Neural-network predictions for real and hypothetical materials (not calculations)

- InP3 on Cd2SeTe(110): ML-r²SCAN specific interface energy γ$_i$ 0.74 J m⁻²
- Rh2P on InAs(110): ML-r²SCAN specific interface energy γ$_i$ 0.94 J m⁻²
- NbRh$_3$/Si(100) contact, with segregated Zn: ML-r²SCAN specific interface energy γ$_i$ -0.56 J m⁻²
- Ca5Ge3 on β-Ga2O3(100): ML-r²SCAN specific interface energy γ$_i$ -2.65 J m⁻²
- VSn$_2$/AlGaN$_2$(000$\bar{1}$) contact: ML-r²SCAN specific interface energy γ$_i$ 1.55 J m⁻²
- Zr$_3$In/InAlAs$_2$(001) contact: ML-r²SCAN specific interface energy γ$_i$ -0.30 J m⁻²
- Pd/GaSb(100) contact: ML-r²SCAN specific interface energy γ$_i$ -2.09 J m⁻²
- Sn$_4$As$_3$/diamond(100) contact: ML-r²SCAN specific interface energy γ$_i$ 4.12 J m⁻²
- PtSi/AlAs(001) contact: ML-r²SCAN specific interface energy γ$_i$ 0.65 J m⁻²
- V$_2$C/CdZnTe$_2$(001) contact: ML-r²SCAN specific interface energy γ$_i$ 1.53 J m⁻²
- Ti$_5$Ge$_3$/BeTe(110) contact: ML-r²SCAN specific interface energy γ$_i$ 0.87 J m⁻²
- NiAl on CdZnTe2(001): ML-r²SCAN specific interface energy γ$_i$ 1.31 J m⁻²
- Y$_5$Si$_3$/AlGaN$_2$(000$\bar{1}$) contact: ML-r²SCAN specific interface energy γ$_i$ 0.27 J m⁻²
- ScIr/Ga$_2$AsSb(110) contact: ML-r²SCAN specific interface energy γ$_i$ 0.46 J m⁻²
- VN/ZnO(0001) contact: ML-r²SCAN specific interface energy γ$_i$ -0.84 J m⁻²
- Hf on BAs(001): ML-r²SCAN specific interface energy γ$_i$ -0.27 J m⁻²
- IrGa/AlSb(001) contact: ML-r²SCAN specific interface energy γ$_i$ 0.14 J m⁻²
- RhGa/InAlAs$_2$(110) contact: ML-r²SCAN specific interface energy γ$_i$ 0.85 J m⁻²
- TiCr$_2$/InAlAs$_2$(110) contact: ML-r²SCAN specific interface energy γ$_i$ 0.54 J m⁻²
- Ti$_3$Ga/c-BN(110) contact: ML-r²SCAN specific interface energy γ$_i$ 2.04 J m⁻²
- VSb2 on AlGaN2(000-1): ML-r²SCAN specific interface energy γ$_i$ 1.68 J m⁻²
- Ti$_2$Pd/Si(111) contact: ML-r²SCAN specific interface energy γ$_i$ -0.10 J m⁻²
- ZrMo$_2$/Si(100) contact, with segregated O: ML-r²SCAN specific interface energy γ$_i$ -0.87 J m⁻²
- PdPb$_2$/ZnO(000$\bar{1}$) contact: ML-r²SCAN specific interface energy γ$_i$ 0.98 J m⁻²